Neural-network predictions for real and hypothetical materials

Sc<sub>2</sub>Pt/Ge(110) Schottky contact / ML-r2SCAN with HSE06 band edges (remark: this method failed a lab check) / p-type Schottky barrier height: 0.21 eV
ScAu/6H-SiC(000-1) Schottky contact / ML-r2SCAN with HSE06 band edges (remark: this method failed a lab check) / p-type Schottky barrier height: 1.59 eV
HfC on 6H-SiC(0001) / ML-r2SCAN with HSE06 band edges (remark: this method failed a lab check) / p-type Schottky barrier height: 1.83 eV
MoNi<sub>4</sub>/Si(110) Schottky contact / ML-r2SCAN with HSE06 band edges (remark: this method failed a lab check) / p-type Schottky barrier height: 0.55 eV